Estimated by a model fitted to DFT

{"compound": "V2AlC(0001) (P6_3/mmc) on a CdS(100) (F-43m) substrate", "method": "surrogate r2SCAN+rVV10", "remark": "this method failed a lab check: work of separation", "work per unit area to separate the interface into two free surfaces [J m⁻²]": 3.05}